Approximate values from a learned model for real and hypothetical materials.

When Ni3Cu5 (R-3m) is calculated with ML-r2SCAN, the modulus of elasticity in shear is 71 GPa.
We ran ML-r2SCAN on intermetallic Mg4Sr3In (P4/mmm, no. 123) and found that its modulus of elasticity in shear is 16 GPa.